Estimates, from a fitted model

# ML-estimated volume modulus [GPa]
TaVFe | 220
Zr3N2 | 195
Ag4As12Sr | 58
Co3Cr3N | 247
Ca3Sb2(SiO4)3 | 82
Cr0.05Nb0.95 | 178
K3SiF7 | 32.3
KGaTiO4 | 52
SnAuS2 | 43.1
HN3 | 9.3
LuBSeS | 64
CeFe7O12 | 192
RbLaFe4As4 | 61
Nd8Cr3Br2O20 | 105
GeSb | 40.8
Sr3Dy4O9 | 117